# ML estimates for real and hypothetical materials (not calculations)

When the interface of Al0.3125Ga0.6875As0.4375Sb0.5625 with InAs1−xPx (x = 0.5) on a (001) Si0.25Ge0.75 substrate is calculated with ML-HSE06 with spin–orbit coupling (remark: this method failed a lab check), the conduction band lineup (InAs0.5P0.5 measured from Al0.3125Ga0.6875As0.4375Sb0.5625) is -0.65 eV.

When the interface of InxGa1−xAs (x = 0.5625) with Cd0.375Mg0.625S0.4375Se0.5625 on a (001) InP substrate is calculated with ML-HSE06 with spin–orbit coupling (remark: this method failed a lab check), the conduction band lineup (Cd0.375Mg0.625S0.4375Se0.5625 measured from In0.5625Ga0.4375As) is 0.65 eV.

We ran ML-HSE06 with spin–orbit coupling on the interface of AlAs1−xPx (x = 0.4375) with CdSe1−xTex (x = 0.1875) on a (001) In0.8125Ga0.1875P substrate (remark: this method failed a lab check) and found that its conduction band lineup (CdSe0.8125Te0.1875 measured from AlAs0.5625P0.4375) is -0.52 eV.

We ran ML-HSE06 with spin–orbit coupling on the interface of InxGa1−xAs (x = 0.75) with Al0.8125Ga0.1875As0.4375Sb0.5625 on a (001) GaSb substrate (remark: this method failed a lab check) and found that its conduction band lineup (Al0.8125Ga0.1875As0.4375Sb0.5625 measured from In0.75Ga0.25As) is 1.13 eV.

We ran ML-HSE06 with spin–orbit coupling on the interface of ZnS1−xTex (x = 0.5625) with ZnSe1−xTex (x = 0.125) on a (001) GaAs substrate (remark: this method failed a lab check) and found that its conduction band lineup (ZnSe0.875Te0.125 measured from ZnS0.4375Te0.5625) is -0.34 eV.

We ran ML-HSE06 with spin–orbit coupling on In0.5Al0.3125Ga0.1875As/MgS0.5625Se0.125Te0.3125 on InAs(001) (remark: this method failed a lab check) and found that its conduction band lineup (MgS0.5625Se0.125Te0.3125 measured from In0.5Al0.3125Ga0.1875As) is 1.03 eV.

When the interface of ZnxCd1−xSe (x = 0.25) with InxGa1−xAs (x = 0.6875) on a (001) GaAs substrate is calculated with ML-HSE06 with spin–orbit coupling (remark: this method failed a lab check), the conduction band lineup (In0.6875Ga0.3125As measured from Zn0.25Cd0.75Se) is -0.07 eV.

We ran ML-HSE06 with spin–orbit coupling on the interface of InP1−xSbx (x = 0.1875) with AlxGa1−xSb (x = 0.5) on a (001) GaSb substrate (remark: this method failed a lab check) and found that its conduction band lineup (Al0.5Ga0.5Sb measured from InP0.8125Sb0.1875) is 0.94 eV.

When the interface of InAs1−xPx (x = 0.25) with In0.6875Ga0.3125As0.5625P0.4375 on a (110) AlSb substrate is calculated with ML-HSE06 with spin–orbit coupling (remark: this method failed a lab check), the conduction band lineup (In0.6875Ga0.3125As0.5625P0.4375 measured from InAs0.75P0.25) is -0.04 eV.

When the interface of AlxGa1−xSb (x = 0.875) with In0.9375Al0.0625As0.875Sb0.125 on a (110) GaSb substrate is calculated with ML-HSE06 with spin–orbit coupling (remark: this method failed a lab check), the conduction band lineup (In0.9375Al0.0625As0.875Sb0.125 measured from Al0.875Ga0.125Sb) is -1.30 eV.

When the interface of AlAs with MgSe on a (001) GaAs0.125Sb0.875 substrate is calculated with ML-HSE06 with spin–orbit coupling (remark: this method failed a lab check), the conduction band lineup (MgSe measured from AlAs) is 0.31 eV.

When the interface of InxGa1−xAs (x = 0.5) with InxAl1−xAs (x = 0.1875) on a (001) GaAs substrate is calculated with ML-HSE06 with spin–orbit coupling (remark: this method failed a lab check), the conduction band lineup (In0.1875Al0.8125As measured from In0.5Ga0.5As) is 0.53 eV.

When the interface of InxAl1−xAs (x = 0.6875) with MgSe1−xTex (x = 0.75) on a (001) In0.6Ga0.4As substrate is calculated with ML-HSE06 with spin–orbit coupling (remark: this method failed a lab check), the conduction band lineup (MgSe0.25Te0.75 measured from In0.6875Al0.3125As) is 1.01 eV.

We ran ML-HSE06 with spin–orbit coupling on In0.4375Ga0.5625P/Zn0.0625Mg0.9375S on Ge(110) (remark: this method failed a lab check) and found that its conduction band lineup (Zn0.0625Mg0.9375S measured from In0.4375Ga0.5625P) is 0.38 eV.

We ran ML-HSE06 with spin–orbit coupling on the interface of InxAl1−xN (x = 0.3125) with InxAl1−xN (x = 0.1875) on a (10−10) Al0.1875Ga0.8125N substrate (remark: this method failed a lab check) and found that its conduction band lineup (In0.1875Al0.8125N measured from In0.3125Al0.6875N) is 0.47 eV.

When the interface of In0.3125Al0.6875As0.6875Sb0.3125 with InxAl1−xAs (x = 0.6875) on a (001) InP substrate is calculated with ML-HSE06 with spin–orbit coupling (remark: this method failed a lab check), the conduction band lineup (In0.6875Al0.3125As measured from In0.3125Al0.6875As0.6875Sb0.3125) is -0.63 eV.

We ran ML-HSE06 with spin–orbit coupling on the interface of In0.3125Ga0.6875As0.6875P0.3125 with Al0.25Ga0.75As0.375P0.625 on a (001) GaAs substrate (remark: this method failed a lab check) and found that its conduction band lineup (Al0.25Ga0.75As0.375P0.625 measured from In0.3125Ga0.6875As0.6875P0.3125) is 0.27 eV.

When the interface of AlxGa1−xP (x = 0.6875) with In0.625Al0.25Ga0.125As0.3125P0.6875 on a (001) GaP substrate is calculated with ML-HSE06 with spin–orbit coupling (remark: this method failed a lab check), the conduction band lineup (In0.625Al0.25Ga0.125As0.3125P0.6875 measured from Al0.6875Ga0.3125P) is 0.06 eV.

When the interface of InxGa1−xAs (x = 0.9375) with In0.375Al0.1875Ga0.4375Sb on a (001) GaAs0.375Sb0.625 substrate is calculated with ML-HSE06 with spin–orbit coupling (remark: this method failed a lab check), the conduction band lineup (In0.375Al0.1875Ga0.4375Sb measured from In0.9375Ga0.0625As) is 0.99 eV.

When In0.125Ga0.875As0.8125P0.1875/Si0.21875Ge0.78125 on GaAs(001) is calculated with ML-HSE06 with spin–orbit coupling (remark: this method failed a lab check), the conduction band lineup (Si0.21875Ge0.78125 measured from In0.125Ga0.875As0.8125P0.1875) is 0.05 eV.

When the interface of InxGa1−xAs (x = 0.3125) with In0.4375Al0.125Ga0.4375As on a (001) InAs0.5P0.5 substrate is calculated with ML-HSE06 with spin–orbit coupling (remark: this method failed a lab check), the conduction band lineup (In0.4375Al0.125Ga0.4375As measured from In0.3125Ga0.6875As) is 0.14 eV.

We ran ML-HSE06 with spin–orbit coupling on the interface of Hg0.0625Cd0.5Mg0.4375S0.125Se0.75Te0.125 with GaAs on a (001) GaAs substrate (remark: this method failed a lab check) and found that its conduction band lineup (GaAs measured from Hg0.0625Cd0.5Mg0.4375S0.125Se0.75Te0.125) is 0.22 eV.

When the interface of Zn0.9375Cd0.0625S0.375Se0.625 with Si1−xGex (x = 0.875) on a (001) Si0.03Ge0.97 substrate is calculated with ML-HSE06 with spin–orbit coupling (remark: this method failed a lab check), the conduction band lineup (Si0.125Ge0.875 measured from Zn0.9375Cd0.0625S0.375Se0.625) is 0.03 eV.

When the interface of AlAs1−xSbx (x = 0.0625) with In0.1875Al0.8125As0.5625Sb0.4375 on a (001) InP substrate is calculated with ML-HSE06 with spin–orbit coupling (remark: this method failed a lab check), the conduction band lineup (In0.1875Al0.8125As0.5625Sb0.4375 measured from AlAs0.9375Sb0.0625) is 0.36 eV.